# A fitted model's guesses for real and hypothetical materials (not calculations)

* amorphous Sn78W11Ga11 oxide: ML-r2SCAN+rVV10 (remark: a learned potential made the glass) tensile modulus 116 GPa
* amorphous In36Sb24Te40: ML-r2SCAN+rVV10 (remark: a learned potential made the glass) tensile modulus 30.5 GPa
* amorphous Ni₅₉Ta₂₆Sn₁₅: ML-DFT (r2SCAN) (remark: a learned potential made the glass; the modulus is about 15% above a fully relaxed glass's) tensile modulus 122 GPa
* amorphous Se₅₈Bi₂₉Lu₁₃: ML-r2SCAN+rVV10 (remark: a learned potential made the glass) tensile modulus 29.2 GPa
* amorphous Se₆₅Si₁₆Ge₁₀In₉: ML-r2SCAN+rVV10 (remark: a learned potential made the glass) tensile modulus 16.8 GPa
* amorphous Zn62Al28Si10 oxide: ML-r2SCAN+rVV10 (remark: a learned potential made the glass) tensile modulus 98 GPa
* amorphous La₂O₃-SrO (molar ratio 78.6:21.4): ML-r2SCAN+rVV10 (remark: a learned potential made the glass) tensile modulus 70 GPa
* amorphous Si₀.₉₃Y₀.₀₇O₀.₈₈N₀.₇₂: ML-r2SCAN+rVV10 (remark: a learned potential made the glass) tensile modulus 146 GPa
* amorphous B56Co44 oxynitride with 54% N: ML-r2SCAN+rVV10 (remark: a learned potential made the glass) tensile modulus 96 GPa
* amorphous Si65Al22Y13 oxynitride with 39% N: ML-r2SCAN+rVV10 (remark: a learned potential made the glass) tensile modulus 143 GPa
* amorphous SiO₂-B₂O₃-La₂O₃-ZrO₂ (molar ratio 80:8:6.3:5.7): ML-r2SCAN+rVV10 (remark: a learned potential made the glass) tensile modulus 58 GPa
* amorphous Ni₃₉Zn₃₃H₂₀N₈ (mass density 2.098 g cm⁻³): ML-r2SCAN+rVV10 (remark: a learned potential made the glass) tensile modulus 102 GPa
* amorphous Si83B17 oxynitride with 23% N: ML-r2SCAN+rVV10 (remark: a learned potential made the glass) tensile modulus 88 GPa
* amorphous Se₅₄Zr₃₁B₁₅: ML-r2SCAN+rVV10 (remark: a learned potential made the glass) tensile modulus 51.6 GPa
* amorphous Nb₂O₅-BaO (molar ratio 96.1:3.9): ML-r2SCAN+rVV10 (remark: a learned potential made the glass) tensile modulus 63 GPa
* amorphous Zn51Al25Sn19Ga5 oxide: ML-r2SCAN+rVV10 (remark: a learned potential made the glass) tensile modulus 114 GPa
* amorphous CaO-HfO₂-WO₃ (molar ratio 49:26:25): ML-r2SCAN+rVV10 (remark: a learned potential made the glass) tensile modulus 73 GPa
* amorphous Co₄₇Fe₃₉Ta₁₄: ML-DFT (r2SCAN) (remark: a learned potential made the glass; the modulus is about 15% above a fully relaxed glass's) tensile modulus 163 GPa
* amorphous ZrO₂-Ga₂O₃-TiO₂ (molar ratio 71.8:17.6:10.6): ML-r2SCAN+rVV10 (remark: a learned potential made the glass) tensile modulus 131 GPa
* amorphous Ca40Si23B21Al16 oxide: ML-r2SCAN+rVV10 (remark: a learned potential made the glass) tensile modulus 70 GPa
* amorphous Ge53Se20Te22S5: ML-r2SCAN+rVV10 (remark: a learned potential made the glass) tensile modulus 32.8 GPa
* amorphous SiO₂-Ta₂O₅ (molar ratio 88.3:11.7): ML-r2SCAN+rVV10 (remark: a learned potential made the glass) tensile modulus 67 GPa
* amorphous Na32Ag31Ta29Ba8 oxide: ML-r2SCAN+rVV10 (remark: a learned potential made the glass) tensile modulus 56 GPa
* amorphous Fe₇₃Ni₁₂Al₈Nb₇: ML-DFT (r2SCAN) (remark: a learned potential made the glass; the modulus is about 15% above a fully relaxed glass's) tensile modulus 141 GPa
* amorphous S₇₂Sb₁₇Y₁₁: ML-r2SCAN+rVV10 (remark: a learned potential made the glass) tensile modulus 22.7 GPa
* amorphous Zr₇₄Ta₁₄Nb₇W₅: ML-DFT (r2SCAN) (remark: a learned potential made the glass; the modulus is about 15% above a fully relaxed glass's) tensile modulus 70 GPa
* amorphous Si₀.₇₄La₀.₂₂Ca₀.₀₄O₁.₃₇N₀.₃₂: ML-r2SCAN+rVV10 (remark: a learned potential made the glass) tensile modulus 89 GPa
* amorphous Mo54Ta26W20: ML-DFT (r2SCAN) (remark: a learned potential made the glass; the modulus is about 15% above a fully relaxed glass's) tensile modulus 173 GPa
* amorphous Sb17Ag9As17Se57: ML-r2SCAN+rVV10 (remark: a learned potential made the glass) tensile modulus 20.6 GPa
* amorphous TiO₂-ZnO (molar ratio 84:16): ML-r2SCAN+rVV10 (remark: a learned potential made the glass) tensile modulus 120 GPa
* amorphous Mo₅₈Nb₂₃Ti₁₉: ML-DFT (r2SCAN) (remark: a learned potential made the glass; the modulus is about 15% above a fully relaxed glass's) tensile modulus 127 GPa
* amorphous Hf45Nb25Zn24Sn6 oxide: ML-r2SCAN+rVV10 (remark: a learned potential made the glass) tensile modulus 116 GPa